A fitted model's guesses for materials that may not exist (not calculations).

- Sr₅P₄(100) surface in #62: ML-r2SCAN+rVV10 predicted Eg,surf 0.9 eV
- NZP-type CaZr₄(PO₄)₆(01-12) surface: ML-r2SCAN meta-GGA predicted Eg,surf 4.0 eV
- Cs₂PdO₂(110) surface in #63: ML-r2SCAN+rVV10 predicted Eg,surf 1.4 eV
- ZnS in Fm-3m, (100) surface: ML-r2SCAN+rVV10 predicted Eg,surf 1.0 eV
- CdCrON₂(110) surface in #26: ML-r2SCAN meta-GGA predicted Eg,surf 0.9 eV
- Ca2SnO4 in Imma, (110) surface: ML-r2SCAN meta-GGA predicted Eg,surf 2.6 eV
- ScSi3 in P21/m, (100) surface: ML-r2SCAN+rVV10 predicted Eg,surf 0.6 eV
- Ba₃CaBi₂S₉(10-10) surface in #164: ML-r2SCAN meta-GGA predicted Eg,surf 0.1 eV
- ordered Cs₀.₅K₁.₅Se(001) surface in #12: ML-r2SCAN+rVV10 predicted Eg,surf 2.1 eV
- Co(C₄H₆N₈)(N₃)₂(01-1) surface in #2: ML-r2SCAN+rVV10 predicted Eg,surf 1.2 eV
- SrZrF₆(221) surface in #67: ML-r2SCAN meta-GGA predicted Eg,surf 6.8 eV
- Y₂Sr₂S₅(010) surface in #36: ML-r2SCAN meta-GGA predicted Eg,surf 1.6 eV
- YRhO₄(11-1) surface in #14: ML-r2SCAN meta-GGA predicted Eg,surf 0.0 eV
- YBO₃(100) surface in #4: ML-r2SCAN meta-GGA predicted Eg,surf 5.0 eV
- RbTiCdAs₂(010) surface in #65: ML-r2SCAN+rVV10 predicted Eg,surf 0.5 eV
- Li₄ZnP₂(10-14) surface in #166: ML-r2SCAN+rVV10 predicted Eg,surf 1.2 eV